Estimates, from a fitted model

# ML-estimated Debye temperature [kelvin]; ML-estimated atomic volume [Å^3]
F₂Ge₂OSb₂Sr₂ is 230, 21.8
Li₂Ni₃Ti is 380, 12.69
B₃C₄Lu₄ is 400, 12.55
CdInNiSe₃ is 190, 24.3
MnSbSe is 220, 22.9
BaGe2B9 is 690, 11.31
Ti3Ge is 380, 16.29
HfIrSb is 270, 20.3